Lu3AlO6 (Ia-3), Al vacancy by ML-r2SCAN with HSE06 band edges (remark: further charges may be stable) -> acceptor level (0/-) above Ev 1.02 eV
ZrZn2Si2 (I4/mmm) by ML-r²SCAN -> bare plasma frequency ωpl 4.49 eV